Estimated by a model fitted to DFT

According to ML-r2SCAN+rVV10, Pm-3m ScAl3(111) on R-3m Th3N4(0001) (remark: this method failed a lab check: work of separation) has a work of separation of 1.52 J/m².